formula, space group, functional, remark, highest zone-center phonon frequency [cm⁻¹]
Sr₂Cu₃Se₅, Cmmm, ML-r2SCAN meta-GGA, without LO-TO splitting, 247
Sc2Ag2HfS5, C2/m, ML-r2SCAN+rVV10, without LO-TO splitting, 351
strontium zinc oxide (SrZnO₂), Pm, ML-r2SCAN0, without LO-TO splitting, 625
SrZnAg₄S₂O₂, P1̄, ML-r2SCAN+rVV10, without LO-TO splitting, 564
CuZn₂VTe₄, I4̄2m, ML-r2SCAN meta-GGA, without LO-TO splitting, 238
LaAg₂InF₈, P4̄2₁c, ML-r2SCAN meta-GGA, without LO-TO splitting, 472
Sn₃TeO₈, R3̄m, ML-r2SCAN+rVV10, without LO-TO splitting, 684
MgAl₂Te₄, I4̄, ML-r2SCAN+rVV10, without LO-TO splitting, 335